Estimates, from a fitted model

ML-estimated Debye temperature Θ_D [K]:
SHo2, 257
Y3Al7Fe2, 457
Pb0.26Sn0.6Se0.4Te0.74, 157
NaOs4Bi12, 158
CeCr4Ag, 271
TiGeO4, 675
NbBSbO, 323
BaGeP3, 290
Ba0.92Ni4Sb9.65Sn2.35, 251
TaS1.91Te0.09, 237
EuFePO0.92F0.08 (P4/nmm, tetragonal), 337
SrCr2P2, 345
Cr1.17Sb0.04Te2, 201
Li2FeGeO4, 495
Sr2CuTe0.08W0.92O6, 362
Ta1.3Al0.7, 334
HfRh2Ga, 323
MnB2(SN)2, 369
LaSnIr, 234
ZnPbO3, 313
TiAl3NiAs2Pd2 (Amm2), 312
NdHoB4 (Pbam), 576
Hg2Re2O7, 288
Mg3As1.98Te0.02, 320